Compound & Symmetry & Case & Theory & Remark & Result \\
\hline
P63/mmc Sc2O2S(0001) on F-43m AlAs(110) & - & - & ML-r2SCAN+rVV10 with HSE06 band edges & - & valence offset (film less substrate) -1.5 eV \\
Y$_{4}$Cu$_{3}$Ga & Pmm2, #25 & - & ML-r2SCAN, from the Fermi surface & - & mean plasma frequency 3.0 eV \\
TiPdAs & Pnma, #62 & - & ML-r²SCAN & - & formation energy -0.8 eV per atom \\
δ-Ni$_{2}$Si(101)/cubic ytterbium(100) stack & - & - & ML-r2SCAN+rVV10 & this method failed a lab check & work of separation 2.9 J/m² \\
Zr & Im$\bar{3}$m, #229 & Mg as a dilute alloying solute & ML-r²SCAN & - & heat of solution from its element 0.2 eV \\
a-Ta$_{0.9}$Sn$_{0.1}$O$_{2.45}$/ML tungsten diselenide stack & - & - & ML-r2SCAN with hybrid band edges & a learned potential made the glass; this method failed a lab check & electron barrier 0.2 eV \\
zinc-blende zinc telluride (110) covered by tetragonal titanium aluminide (101) & - & - & ML-r2SCAN+rVV10 with HSE06 band edges & this method failed a lab check & electron barrier 0.8 eV \\
trigonal praseodymium oxyselenide (01$\bar{1}$1)/cubic strontium zirconate (100) stack & - & - & ML-r2SCAN+rVV10 & this method failed a lab check & work of separation 1.6 J/m² \\
Sr$_{2}$Ir$_{2}$Ru & Immm, #71 & - & ML-r²SCAN & - & resistivity at 300 K 19 μΩ cm \\
GdCo$_{2}$In & Pmma, #51 & neutral cobalt-site vacancy, Co-rich & ML-r²SCAN & - & formation energy 0.9 eV \\
CoYP glass (atomic ratio Co:Y:P = 93:3:4) & - & - & ML-r²SCAN & a learned potential made the glass & formation energy 0.0 eV/atom \\
Fe15O16 & P1 & - & ML-r2SCAN+U & without LO-TO splitting & highest zone-center phonon frequency 574 cm⁻¹ \\